Estimates, from a fitted model

ML-estimated second-order elastic constant C12 [GPa]
Nb0.61Mo0.39 = 143
Zn2FeSO6 = 65
Ta0.8Nb0.2B1.97 = 132
EuCdNi6Sn4 = 78
Rb2KBiCl6 = 10.4
Nb0.09Mo0.91 = 156
CsBaF3 = 23.2
Ho2Zr2O7 = 104